# Surrogate-model predictions for possibly hypothetical materials (not simulated directly)

When Li3Fe2(AsO4)3 (R-3) (at 300 K) is calculated with ML-r²SCAN+U, the isotope-pure lattice thermal conductivity (LTC) is 2.85 W m-1 K-1. When Bi7 I8 Se8 Y1 (C2/c) (temperature: 300) is calculated with ML-r²SCAN+rVV10, the κ_L (avg., isotopically pure, 300 K, r2SCAN-BTE) is 0.52 W m-1 K-1. When Al32 As31 Bi1 (P-43m) (temperature: 300 K) is calculated with ML-r2SCAN, the isotope-pure lattice thermal conductivity (LTC) is 44 W m-1 K-1. We ran ML-r²SCAN+rVV10 on As4 Be1 Mg1 Si2 (I-4) and found that its κ_L (avg., isotopically pure, 300 K, r2SCAN-BTE) is 33 W m-1 K-1. When KSr4SbO7 (Cc) (at 300 K) is calculated with ML-r2SCAN, the isotope-pure lattice thermal conductivity (LTC) is 2.33 W m-1 K-1. When C8H5N5 (P-1) (temperature: 300) is calculated with ML-r²SCAN+rVV10, the κ_L (avg., isotopically pure, 300 K, r2SCAN-BTE) is 1.89 W m-1 K-1. We ran ML-r2SCAN on Be2 Hg1 Te3 (Cc) and found that its κ_L (avg., isotopically pure, 300 K, r2SCAN-BTE) is 3.01 W m-1 K-1. When Bi1 Ga1 N8 Si3 (P-62c) is calculated with ML-r2SCAN, the κ_L (avg., isotopically pure, 300 K, r2SCAN-BTE) is 17.6 W m-1 K-1. We ran ML-r2SCAN on Sr2BiTaO6 (P4mm) (at 300 K) and found that its isotope-pure lattice thermal conductivity (LTC) is 2.39 W m-1 K-1. When AgBiTe2 (P-421m) (at 300 K) is calculated with ML-r²SCAN+rVV10, the isotope-pure lattice thermal conductivity (LTC) is 0.65 W m-1 K-1. When Ge1 Rb2 Se3 (P-1) is calculated with ML-r²SCAN+rVV10, the κ_L (avg., isotopically pure, 300 K, r2SCAN-BTE) is 0.51 W m-1 K-1. When Ra1 S5 Si2 (I-42d) (temperature: 300 K) is calculated with ML-r²SCAN+rVV10, the isotope-pure lattice thermal conductivity (LTC) is 1.30 W m-1 K-1. When Ca2 Ni3 O12 Sr1 W2 (P1) (temperature: 300 K) is calculated with ML-r2SCAN, the isotope-pure lattice thermal conductivity (LTC) is 3.4 W m-1 K-1. When Bi1 F8 I1 O8 Zn6 (C2/c) is calculated with ML-r2SCAN, the κ_L (avg., isotopically pure, 300 K, r2SCAN-BTE) is 2.99 W m-1 K-1. When Tl2GeSe4 (C2/m) (at 300 K) is calculated with ML-r²SCAN+rVV10, the isotope-pure lattice thermal conductivity (LTC) is 0.40 W m-1 K-1. When ZnBeBPN4 (I-4) (temperature: 300) is calculated with ML-r²SCAN+rVV10, the κ_L (avg., isotopically pure, 300 K, r2SCAN-BTE) is 57 W m-1 K-1. We ran ML-r²SCAN+U on Co1 Mg1 Mn3 O8 (C2/m) (temperature: 300 K) and found that its isotope-pure lattice thermal conductivity (LTC) is 21.1 W m-1 K-1. We ran ML-r2SCAN on Al5As3Se3 (Pmm2) (at 300 K) and found that its isotope-pure lattice thermal conductivity (LTC) is 17.0 W m-1 K-1. We ran ML-r²SCAN+rVV10 on Cr2 S8 Si1 (Pc) (temperature: 300 K) and found that its isotope-pure lattice thermal conductivity (LTC) is 6.6 W m-1 K-1. When Ru1 Sb1 Te1 (P21/c) is calculated with ML-r²SCAN+rVV10, the κ_L (avg., isotopically pure, 300 K, r2SCAN-BTE) is 21.1 W m-1 K-1. We ran ML-r2SCAN on Al1 As2 Cs2 Na1 (Ibam) and found that its κ_L (avg., isotopically pure, 300 K, r2SCAN-BTE) is 1.61 W m-1 K-1. We ran ML-r²SCAN+U on Ac1 Ba2 Ir1 O6 (C2/m) (temperature: 300 K) and found that its isotope-pure lattice thermal conductivity (LTC) is 1.44 W m-1 K-1. When Ca2 Ga2 In2 S1 Te9 Zn2 (P1) (temperature: 300 K) is calculated with ML-r²SCAN+rVV10, the isotope-pure lattice thermal conductivity (LTC) is 0.78 W m-1 K-1. When PbP2N4 (Ama2) (at 300 K) is calculated with ML-r2SCAN, the isotope-pure lattice thermal conductivity (LTC) is 10.4 W m-1 K-1.